Estimates, from a fitted model

# ML-estimated band gap [eV]; ML-estimated coefficient of linear thermal expansion [10⁻⁶/K]; ML-estimated Young modulus [gigapascals]
HgH10N2Cl0.8Br3.2O (space group #55) 3.12, 27.9, 19.1
AgSmGeSe4 1.72, 11.2, 51
Zn0.98Hg0.02Se 2.44, 7.7, 74
Ga0.832In0.168As0.18Sb0.82 0.58, 6.6, 78
InCuSe0.2S1.8 1.37, 8.9, 68
Sr0.04Zn0.96I 3.34, 27.1, 25.4
Li6PIO5 6.40, 24.1, 80
InCuSe1.4S0.6 1.10, 8.8, 62
CdTe0.85Se0.15 1.41, 4.9, 39.4
Dy7O5Cl11 5.71, 17.9, 63
K10Hg4Ge4O17 3.13, 20.1, 46.6
I4Ag2Cu 2.02, 20.1, 16.9
SrY2Se4 2.38, 12.6, 70
Cr0.02In0.02Ge0.99S0.2O0.8 1.90, 12.1, 57
Cs2VPO6 3.17, 22.5, 36.2
AlZn2AgTe4 1.99, 8.0, 54
Sc2SO6 (space group #19) 6.01, 8.3, 135
Cu0.5Ni1.5SiO4 3.12, 8.5, 203
Li2HfF2(SO3)2 5.70, 19.1, 52
Rb2Nd2Ti3O10 3.39, 11.6, 158
Cs2SeI6 1.30, 45.2, 14.6
Ga0.9Si0.1P 2.09, 5.5, 135
K3BN2 2.84, 25.7, 32.6
Sr0.94Ca0.06O 5.68, 13.7, 142